Properties predicted by machine learning for materials that may not exist (not calculations).

compound, functional, remark, hole barrier from the first layer into the second [eV]
"Al0.875Ga0.125As0.0625Sb0.9375/In0.5Al0.5As0.0625P0.9375 heterojunction, pseudomorphic on GaAs(001)", ML-HSE06 + spin-orbit coupling, this method failed a lab check, 1.41
GaAs0.5P0.5/Al0.25Ga0.75As0.5625Sb0.4375 on GaAs(110), ML-HSE06 + spin-orbit coupling, this method failed a lab check, -0.68